Learned estimates of DFT results for real and hypothetical materials:

According to ML-r2SCAN meta-GGA, Er2Mn2C3 (C2/m, #12) (remark: 4f moments left out) has a magnetisation of 0.00 T.
According to ML-r2SCAN meta-GGA, Fe64NiIn63 (Pm-3m, #221) has a magnetisation of 0.77 T.
At the ML-r2SCAN meta-GGA level, Zn24Ir7Au (I4/mmm) shows a magnetisation of 0.03 T.
At the ML-r2SCAN meta-GGA level, Mg3Cu3GeO8 (P4/mmm, #123) shows a magnetisation of 0.00 T.
According to ML-DFT (PBEsol), Mg4Fe3S7 (Pmmn) has a magnetisation of 0.00 T.
According to ML-r2SCAN meta-GGA, Mn3V7Co7Pd12Pt43 (Amm2, #38) has a magnetisation of 0.18 T.
According to ML-r2SCAN meta-GGA, BaNi2Ir (Pmma, #51) has a magnetisation of 0.09 T.
According to ML-r2SCAN+rVV10, NiTcF8 (P2/c) has a magnetisation of 0.02 T.
According to ML-r2SCAN+U, Cu2CrO5 (I4_1/a, #88) has a magnetisation of 0.00 T.
According to ML-r2SCAN+U, YCo3O6 (C2/m, #12) has a magnetisation of 0.00 T.
According to ML-r2SCAN meta-GGA, Sc4Co3Cu (P4/mmm, #123) has a magnetisation of 0.10 T.
At the ML-HSEsol level, BFe15BiSi15O48 (P1, #1) shows a magnetisation of 0.04 T.
According to ML-r2SCAN meta-GGA, Ti10Fe10Co5Si2Ge6 (P2/m) has a magnetisation of 0.01 T.
At the ML-r2SCAN+U level, ZnMnMo(PO4)3 (P-1, #2) shows a magnetisation of 0.05 T.
According to ML-r2SCAN meta-GGA, ScFe18Si4W18 (Pmmm, #47) has a magnetisation of 0.02 T.
According to ML-r2SCAN+U, Al4Cr5Se12 (P2/m, #10) has a magnetisation of 0.45 T.
At the ML-r2SCAN meta-GGA level, Mn5S4 (I4/m) shows a magnetisation of 0.01 T.
At the ML-HSE06 hybrid DFT level, Ba2La4Al3Mn2WO18 (P1, #1) shows a magnetisation of 0.02 T.
According to ML-PBE0, Mn7NiHf8F48 (R-3, #148) has a magnetisation of 0.14 T.
According to ML-r2SCAN+U, Fe3V2O8 (R3) has a magnetisation of 0.15 T.
At the ML-r2SCAN meta-GGA level, Mn8Co15Sb18As2 (P6/mmm) shows a magnetisation of 0.43 T.
At the ML-r2SCAN+rVV10 level, ordered K0.5Rb0.5UTlCl6 (C2/c, #15) shows a magnetisation of 0.06 T.
At the ML-r2SCAN+U level, ordered Cs0.5Rb1.5Sr2FeNb3O12 (R3m, #160) shows a magnetisation of 0.00 T.
At the ML-r2SCAN meta-GGA level, Sc5Mn2As (I4/mcm, #140) shows a magnetisation of 0.16 T.